Task: estimate the ML-r2SCAN with hybrid band edges result for amorphous Be0.9Ti0.1O1.1 on InGaAs2 (remark: a learned potential made the glass; this method failed a lab check).
Answer: electron barrier from InGaAs2 into Be0.9Ti0.1O1.1 2.9 eV

Q: What does ML-r2SCAN+rVV10 give for Na2AgSc3Se6 in P-31m?
A: The hole mass is 0.6 m0.

Q: What does ML-r²SCAN give for amorphous SiO2/HfO2 with a mixed-oxide dipole layer (50% Nb, 50% La) (remark: a learned potential made the glass; this method failed a lab check; the HfO2 is largely crystalline)?
A: The shift in threshold voltage is -0.37 V.

Q: What does ML-r2SCAN+rVV10 give for Ru (0001) [P63/mmc] on GaN (0001) [P63/mmc] (remark: this method failed a lab check)?
A: The ideal work of separation (W_sep) is 2.4 J m-2.

Task: estimate the ML model of a learned potential result for GeAsSe glass (atomic ratio Ge:As:Se = 52:17:31).
Answer: ρ 4.7 g/cm3

Q: What does ML-r²SCAN give for Ca5Au2Ga in I4/mcm?
A: The modulus of rigidity (G) is 17 GPa.

Task: estimate the ML-r²SCAN result for bixbyite-type Ni2O3.
Answer: estimated Eg 0.0 eV

Task: estimate the ML-HSE result for a native Rh interstitial (Rh_i) in RhSbS3 in Pnma (remark: further charges may be stable).
Answer: acceptor level (0/-) above Ev 0.8 eV